Output of a DFT surrogate for real and hypothetical materials.

Within ML-r2SCAN, LaPd2Zn9 (space group I41/amd) is found to have a plasma energy of 3.3 eV.
La2GaPo4GeIr (space group P2/m) was studied in ML-r2SCAN+rVV10, where its plasma energy equals 2.0 eV.
TaTiPdSe5 (space group Cmmm) was studied in ML-r2SCAN+rVV10, where its plasma energy equals 2.3 eV.
FeCo3Zn2 (space group C2/m) was studied in ML-r2SCAN, where its plasma energy equals 5.5 eV.
Within ML-r2SCAN, TaNbCoB (space group Pmmm) is found to have a plasma energy of 3.3 eV.
BiVSe2 (space group C2) was studied in ML-r2SCAN, where its plasma energy equals 3.7 eV.
Er6CoZn2 (space group Amm2) was studied in ML-r2SCAN+rVV10, where its plasma energy equals 1.9 eV.
Pd15PtBi4 (space group P4/mmm) was studied in ML-r2SCAN, where its plasma energy equals 2.4 eV.
Within ML-r2SCAN, Ba6Ni2N (space group R-3m) is found to have a plasma energy of 1.8 eV.
Sc3Al2Co2W2 (space group I4/mmm) was studied in ML-r2SCAN, where its plasma energy equals 2.7 eV.
Within ML-r2SCAN, YPtPd (space group Cmcm) is found to have a plasma energy of 4.5 eV.
AuCu4Al5 (space group P4/mmm) was studied in ML-r2SCAN, where its plasma energy equals 6.2 eV.